Bi2Th2Li4Te3 [No. 166], at 300 K / ML-r2SCAN+rVV10 / lattice thermal conductivity κ_l in the absence of isotopic disorder: 4 W/(m·K)
PtSn11O24 [Pmmm], at 300 K / ML-r2SCAN+U / lattice thermal conductivity κ_l in the absence of isotopic disorder: 33 W/(m·K)